# ML estimates (not simulated directly)

GaAsO4 [C2/m]
functional: ML-r²SCAN, quasi-harmonic to first order
r²SCAN orientation-averaged coefficient of linear thermal expansion at 300 K: 6.0 ppm/K

Si3Sn6Pb2O22 [P-1]
functional: ML-r²SCAN, quasi-harmonic to first order
r²SCAN orientation-averaged coefficient of linear thermal expansion at 300 K: 4.0 ppm/K

BaCuO3 [Pm-3m]
functional: ML-r²SCAN, quasi-harmonic to first order
r²SCAN orientation-averaged coefficient of linear thermal expansion at 300 K: 17.3 ppm/K

tetragonal Zr3B4C [P-4m2]
functional: ML-r2SCAN
orientation-averaged linear expansion coefficient α(300 K): 5.3 ppm/K

monoclinic CeLi2K2S4 [C2/m]
functional: ML-r²SCAN, quasi-harmonic to first order
r²SCAN orientation-averaged coefficient of linear thermal expansion at 300 K: 22.7 ppm/K

hexagonal Y6Sr2CaO12 [P-6]
functional: ML-r²SCAN, quasi-harmonic to first order
r²SCAN orientation-averaged coefficient of linear thermal expansion at 300 K: 10.7 ppm/K

BeS [F-43m]
functional: ML-r²SCAN+rVV10, quasi-harmonic to first order
r²SCAN orientation-averaged coefficient of linear thermal expansion at 300 K: 6.4 ppm/K

cubic Pt5AgMg3Y [Pm-3m]
functional: ML-r²SCAN+rVV10, quasi-harmonic to first order
r²SCAN orientation-averaged coefficient of linear thermal expansion at 300 K: 12.3 ppm/K

monoclinic NiCrGe4 [Cm]
functional: ML-r2SCAN
orientation-averaged linear expansion coefficient α(300 K): 14.8 ppm/K

6H-WFe2Ba3O9
functional: ML-r²SCAN, quasi-harmonic to first order
r²SCAN orientation-averaged coefficient of linear thermal expansion at 300 K: 11.9 ppm/K

cubic Ru8Co4Al3Y3 [F-43m]
functional: ML-r²SCAN, quasi-harmonic to first order
r²SCAN orientation-averaged coefficient of linear thermal expansion at 300 K: 9.3 ppm/K

tetragonal GaCoSbPdO6 [I41md]
functional: ML-r²SCAN, quasi-harmonic to first order
r²SCAN orientation-averaged coefficient of linear thermal expansion at 300 K: 5.8 ppm/K